K$_{2}$ThGe$_{2}$O$_{6}$ (C2/m)
functional: ML-r2SCAN
mean electron effective mass: 1.1 m_e

LaAlSnSeS$_{3}$ (Pm)
functional: ML-r²SCAN+rVV10
mean electron effective mass: 0.8 m_e

Ag$_{2}$ZnCl$_{4}$ (Fd$\bar{3}$m)
functional: ML-r²SCAN+rVV10
mean electron effective mass: 0.3 m_e

CdInSeBr (P3m1)
functional: ML-r²SCAN+rVV10
mean electron effective mass: 0.22 m_e

MnCoAlO4 (Imma)
functional: ML-r²SCAN+U
mean electron effective mass: 1.7 m_e

RuOBr$_{2}$ (Immm)
functional: ML-r²SCAN+rVV10
mean electron effective mass: 0.4 m_e

C8H15N5O8 (P-1)
functional: ML-r²SCAN+rVV10
mean electron effective mass: 10 m_e

Ba2CeThAs4 (Imma)
functional: ML-r²SCAN+rVV10
mean electron effective mass: 13 m_e

RbScO2 (I-42d)
functional: ML-r2SCAN
mean electron effective mass: 0.5 m_e

Fr$_{2}$MgH$_{4}$ (I4/mmm)
functional: ML-r2SCAN
mean electron effective mass: 0.5 m_e

NaCeF$_{4}$ (I4$_{1}$/amd)
functional: ML-r²SCAN+U
mean electron effective mass: 35 m_e

C$_{15}$H$_{20}$N$_{2}$O$_{3}$ (Cc)
functional: ML-r²SCAN+rVV10
mean electron effective mass: 8 m_e

CaLaCoAsO$_{6}$ (Pc)
functional: ML-r²SCAN+U
mean electron effective mass: 4 m_e

C$_{5}$H$_{7}$O$_{2}$Y (Iba2)
functional: ML-r²SCAN+rVV10
mean electron effective mass: 2.7 m_e

Pb4SeS3 (R3m)
functional: ML-r²SCAN+rVV10
mean electron effective mass: 0.21 m_e

CaAlH$_{5}$ (P2$_{1}$)
functional: ML-r2SCAN
mean electron effective mass: 0.6 m_e

BaCaPb$_{6}$Se$_{8}$ (Fm$\bar{3}$)
functional: ML-r²SCAN+rVV10
mean electron effective mass: 0.24 m_e

FrRbTe (Pnma)
functional: ML-r²SCAN+rVV10
mean electron effective mass: 0.25 m_e

RaPdSeO$_{6}$ (P$\bar{6}$c2)
functional: ML-r2SCAN
mean electron effective mass: 2.2 m_e

Cd$_{3}$Al$_{2}$P$_{4}$ (C2/c)
functional: ML-r2SCAN
mean electron effective mass: 0.3 m_e

LiBO2 (P41212)
functional: ML-r2SCAN
mean electron effective mass: 0.6 m_e

Na$_{4}$Li$_{2}$Mg$_{3}$H$_{12}$ (Cm)
functional: ML-r²SCAN+rVV10
mean electron effective mass: 0.6 m_e

BaRe$_{2}$O$_{8}$ (P$\bar{1}$)
functional: ML-r²SCAN+rVV10
mean electron effective mass: 5 m_e

K2ZnTe2 (Ibam)
functional: ML-r²SCAN+rVV10
mean electron effective mass: 0.8 m_e

Sr$_{3}$AlP$_{3}$ (P6$_{3}$/m)
functional: ML-HSE06 with spin-orbit coupling where it matters, over all directions
mean electron effective mass: 0.5 m_e

Na$_{2}$ZnNi$_{2}$F$_{8}$ (C2/m)
functional: ML-r²SCAN+U
mean electron effective mass: 4 m_e

Ta$_{3}$VAs$_{2}$O$_{15}$ (P2$_{1}$)
functional: ML-r2SCAN
mean electron effective mass: 2.6 m_e

Li2PuI4Br2 (C2/m)
functional: ML-r²SCAN+rVV10
mean electron effective mass: 12 m_e

Y9AlIn2O18 (Cmc21)
functional: ML-r2SCAN
mean electron effective mass: 0.6 m_e

Hf$_{3}$Sc$_{3}$In$_{6}$GaSeS$_{18}$ (P$\bar{1}$)
functional: ML-r²SCAN+rVV10
mean electron effective mass: 0.8 m_e

Pb4H6ON2S2 (P-1)
functional: ML-r²SCAN+rVV10
mean electron effective mass: 0.4 m_e

C$_{8}$H$_{3}$Cl$_{3}$N$_{2}$O$_{2}$ (P$\bar{1}$)
functional: ML-r2SCAN
mean electron effective mass: 6 m_e